Surrogate-model predictions

hexagonal Be(0001) on top of rhombohedral BaGeF6(10-10) was studied in ML-predicted r²SCAN+rVV10 (remark: this method failed a lab check: work of separation), where its separation work equals 0.42 J/m^2.